# Predictions of a model fitted to DFT

ML-r2SCAN run on LuTi₃CoNi₃ (No. 156) finished: estimated energy gap = 0.00 eV
ML-r2SCAN+rVV10 run on C₁₀H₁₀BaO₈S₂ (No. 15), neutral vacant oxygen site, O-rich finished: formation enthalpy = 2.77 eV